Output of a DFT surrogate for known or invented materials (not calculations).

amorphous In74Zn16Mg10 oxide was studied in ML-r2SCAN+rVV10 (remark: a learned potential made the glass), where its ΔE_form equals -1.83 eV per atom.

Within ML-r2SCAN+rVV10, a-La0.77Si0.23O1.615 (remark: a learned potential made the glass) is found to have a ΔE_form of -3.60 eV per atom.

a-Ga0.78Zn0.16In0.06O1.42 was studied in ML-r2SCAN+rVV10 (remark: a learned potential made the glass), where its ΔE_form equals -1.93 eV per atom.

Within ML-r2SCAN+rVV10, amorphous Pb52Ba35Hf13 oxide (remark: a learned potential made the glass) is found to have a ΔE_form of -2.23 eV per atom.